Estimates from a network trained on simulations for known or invented materials (not simulated directly)

interface of InxGa1−xAs (x = 0.375) with In0.375Al0.625As0.6875Sb0.3125 (substrate: In0.25Al0.75As(001)) / ML-HSE06 + spin-orbit coupling (remark: this method failed a lab check) / CBO (In0.375Al0.625As0.6875Sb0.3125 relative to In0.375Ga0.625As): 0.73 eV
Pm-3m BaNbO3(110) on Fm-3m Mg2Sn(110) / ML-r2SCAN+rVV10 with HSE06 band edges (remark: this method failed a lab check) / n-SBH: 0.11 eV
interface of LaAlxIn1−xO3 (x = 0.25) with LaAlxY1−xO3 (x = 0.5) (substrate: Ba0.5Pb0.5ZrO3(001)) / an ML model of a dielectric-dependent hybrid + spin-orbit coupling (remark: this method failed a lab check) / VBO (LaAl0.25In0.75O3 relative to LaAl0.5Y0.5O3): 0.13 eV
Li16SiB16S31 (space group P2) / ML-DFT (r2SCAN) / estimated E_g: 1.70 eV
orthorhombic LaYO3(110) on orthorhombic BiInO3(010) / ML-r2SCAN+rVV10 with HSE06 band edges / VBO (LaYO3 relative to BiInO3): -0.60 eV
Ge1 O2 S2 Tl1 Y1(101) (space group P2_1, #4), from the bulk band edges / ML-r2SCAN+rVV10 / E_vac − E_VBM: 5.70 eV
W(111)–monolayer ZrNCl interface / ML-r2SCAN+rVV10 / unrelaxed work of adhesion: 0.79 J m-2
cubic BaS(100) on SiO2(100) [P4_12_12], fit 2 / ML-r2SCAN+rVV10 with HSE06 band edges / VBO (BaS relative to SiO2): 2.55 eV
ScCo2 deposited on ZnTe(001) / ML-DFT (r2SCAN) / energy per unit interface area: 0.48 J m-2
AgSbO3/K0.5Ag0.5TaO3 on KTaO3(001) / an ML model of a dielectric-dependent hybrid + spin-orbit coupling (remark: this method failed a lab check) / CBO (K0.5Ag0.5TaO3 relative to AgSbO3): 2.13 eV
Ca1 Fe2 Hf1(010) (space group Cmcm, #63) / ML-DFT (PBEsol) / vacuum work function: 2.64 eV
MgTi3N4 (space group Pm-3m), neutral Ti vacancy, Ti-rich / ML-DFT (r2SCAN) / formation energy E_f: 4.16 eV